Surrogate-model predictions

1. monoclinic Ta2Se3(10-1)/cubic NbC(100): ML-estimated r²SCAN+rVV10 ideal work of separation 0.79 J m⁻²
2. rhombohedral MoB2(10-14)/Cu3Au-type PaIr3(111): ML-estimated r²SCAN+rVV10 ideal work of separation 4.08 J m⁻²
3. L12 VRh3(111)/hexagonal MoS2(0001): ML-estimated r²SCAN+rVV10 (remark: this method failed a lab check: work of separation) ideal work of separation 1.78 J m⁻²
4. rock-salt TbTe(100)/monoclinic TiO(201): ML-estimated r²SCAN+rVV10 ideal work of separation 1.77 J m⁻²
5. Pm-3n Mo3Ge(111) on Pbam Y4C5(100): ML-estimated r²SCAN+rVV10 ideal work of separation 2.35 J m⁻²
6. hexagonal CdS(10-10)/tetragonal Ba2ZnN2(101): ML-estimated r²SCAN+rVV10 ideal work of separation 1.2 J m⁻²
7. cubic LiZn(111)/D022 NbGa3(112): ML-estimated r²SCAN+rVV10 ideal work of separation 1.76 J m⁻²
8. C15 HfMo2(110)/orthorhombic Pd3B(010): ML-estimated r²SCAN+rVV10 ideal work of separation 4.21 J m⁻²
9. fcc Rh(100)/hexagonal LiO(0001): ML-estimated r²SCAN+rVV10 (remark: this method failed a lab check: work of separation) ideal work of separation 1.1 J m⁻²
10. tetragonal Nb5Se4(100)/trigonal Co2AlSi2(01-11): ML-estimated r²SCAN+rVV10 ideal work of separation 0.81 J m⁻²
11. rhombohedral LiPb(10-11)/orthorhombic TiSi(210): ML-estimated r²SCAN+rVV10 ideal work of separation 1.29 J m⁻²
12. α-Ti3AlC2(0001)/bcc K(100): ML-estimated r²SCAN+rVV10 ideal work of separation 0.88 J m⁻²
13. LaAlO3(10−14) (rhombohedral perovskite type) with a CuAu(101) overlayer: ML-estimated r²SCAN+rVV10 (remark: this method failed a lab check: a work of adhesion's change between two substrates) ideal work of separation 1.18 J m⁻²
14. Fd-3m Ti2C(100) on Fm-3m NaBr(100): ML-estimated r²SCAN+rVV10 (remark: this method failed a lab check: work of separation) ideal work of separation 0.52 J m⁻²
15. zinc-blende ZnTe(111)A/hexagonal Li3P(10-10): ML-estimated r²SCAN+rVV10 ideal work of separation 0.88 J m⁻²
16. cubic La(100)/orthorhombic Pd3B(001): ML-estimated r²SCAN+rVV10 ideal work of separation 3.22 J m⁻²